ML-r2SCAN+rVV10 gives P63mc CdS(11-20) on P63/mmc Mg(0001) (remark: this method failed a lab check) an interface separation energy of 0.95 J m⁻².